Machine-learning estimates (not simulated directly)

RuSb (space group Pnma, No. 62), (0 0 1)-oriented surface
functional: ML-DFT-r2SCAN
vacuum work function: 4.6 eV

Sc4Co2Ni4Rh5 (space group P-4m2), (112) surface
functional: ML-DFT-r2SCAN
vacuum work function: 4.1 eV

Rh3Nb2Hf3 (space group P6_3/mcm, No. 193), (11-20)-oriented surface
functional: ML-DFT-r2SCAN
vacuum work function: 3.9 eV

In3Y5C4 (space group P4/mbm, No. 127), (3 0 1)-oriented surface
functional: ML-DFT-r2SCAN
vacuum work function: 3.3 eV

Ti2CuAg (space group P4mm), (100) surface
functional: ML-DFT-r2SCAN
vacuum work function: 3.6 eV

AlAg2Ba (space group I4/mmm, No. 139), (1 1 0)-oriented surface
functional: ML-DFT-r2SCAN
vacuum work function: 2.7 eV

La4GeSb2S (space group P2/m, No. 10), (1 0 0)-oriented surface
functional: ML-r²SCAN+rVV10
vacuum work function: 3.9 eV

Cu3Co4In2La15 (space group I4/mcm, No. 140), (1 1 0)-oriented surface
functional: ML-DFT-r2SCAN
vacuum work function: 2.8 eV

Ba4PdPt3 (space group Pmm2), (001) surface
functional: ML-DFT-r2SCAN
vacuum work function: 2.0 eV

Sr6CaZnRh16 (space group R3m), (11-20) surface
functional: ML-DFT-r2SCAN
vacuum work function: 3.3 eV

Al3ZnPd (space group Cmce, No. 64), (1 3 1)-oriented surface
functional: ML-DFT-r2SCAN
vacuum work function: 4.4 eV

TiZrTh3N5 (space group Cm, No. 8), (0 1 0)-oriented surface
functional: ML-DFT-r2SCAN
vacuum work function: 2.4 eV